Estimated by a model fitted to DFT

At the ML-predicted r2SCAN+rVV10 level, tetragonal SnO(001) with a tetragonal Cu2S(101) overlayer shows a work of separation of 0.58 J/m2. At the ML-predicted r2SCAN+rVV10 level, P6422 TaSi2(10-10) on Fm-3m CdF2(110) (remark: this method failed a lab check: work of separation) shows a work of separation of 2.13 J/m2. At the ML-predicted r2SCAN+rVV10 level, trigonal ZrTe2(0001) with a cubic V3Ge(100) overlayer shows a work of separation of 1.62 J/m2. According to ML-predicted r2SCAN+rVV10, cubic RuAl(100) with an orthorhombic Cu2GeTe3(010) overlayer has a work of separation of 2.97 J/m2. According to ML-predicted r2SCAN+rVV10, C15 ZrW2(100) with a hexagonal NbAu2(11-20) overlayer has a work of separation of 4.83 J/m2. At the ML-predicted r2SCAN+rVV10 level, cubic KCl(110) with a tetragonal MoO2(101) overlayer (remark: this method failed a lab check: work of separation) shows a work of separation of 0.74 J/m2. According to ML-predicted r2SCAN+rVV10, orthorhombic Sr2Sn(100) with a hexagonal WC(10-11) overlayer (remark: this method failed a lab check: work of separation) has a work of separation of 1.65 J/m2. According to ML-predicted r2SCAN+rVV10, fcc Th(100) with a fcc Au(110) overlayer has a work of separation of 3.61 J/m2. According to ML-predicted r2SCAN+rVV10, tetragonal CoPt(001) with a tetragonal YSi2(103) overlayer has a work of separation of 4.92 J/m2. According to ML-predicted r2SCAN+rVV10, tetragonal SnO2(100) with a cubic LaMg(110) overlayer (remark: this method failed a lab check: work of separation) has a work of separation of 4.93 J/m2. At the ML-predicted r2SCAN+rVV10 level, PuBr3-type DyCl3(001) with a C40 TaGe2(10-10) overlayer (remark: this method failed a lab check: work of separation) shows a work of separation of 0.82 J/m2. According to ML-predicted r2SCAN+rVV10, rock-salt LiF(100) with a monoclinic CoGe(001) overlayer (remark: this method failed a lab check: work of separation) has a work of separation of 0.8 J/m2. At the ML-predicted r2SCAN+rVV10 level, zinc-blende AlSb(111)B with a rhombohedral Bi(0001) overlayer (remark: this method failed a lab check: work of separation) shows a work of separation of 0.43 J/m2. At the ML-predicted r2SCAN+rVV10 level, hexagonal InN(11-20) with an orthorhombic Sr2Ta2O7(010) overlayer shows a work of separation of 0.77 J/m2. According to ML-predicted r2SCAN+rVV10, monoclinic SrGa4O7(100) with a trigonal AgScSe2(10-12) overlayer has a work of separation of 1.26 J/m2. At the ML-predicted r2SCAN+rVV10 level, Pa-3 PdAs2(100) on Fd-3m YRh2(100) shows a work of separation of 2.7 J/m2.